Estimates, from a fitted model

# ML-estimated elastic stiffness c_44 [GPa]; ML-estimated melting point [K]
K2I2AuCl3 | 4.8 613
Ti3B | 80 1882
ZrCO4 | 71 1653
Ba0.85Ti0.15 | 7.1 823
Mn3.51Sn0.49 | 80 1404
Rb2ZrBr6 | 8 1013
Hf0.09Ti0.91N | 180 3016
Rb3NaCr2Se8 | 7.6 840
Ru0.2Ni0.8 | 140 1550
Zn0.74Fe0.18Mg0.08Al2O3.76S0.24 | 110 1997
Tm2FeAl4Ni2 | 65 1407
LaRh | 26 1487
Cs4Ag5I9 | 4.1 719
CsKCl2 | 5.3 924
C3Cu | 19 1171
Sb2Te2.39S0.61 | 24 861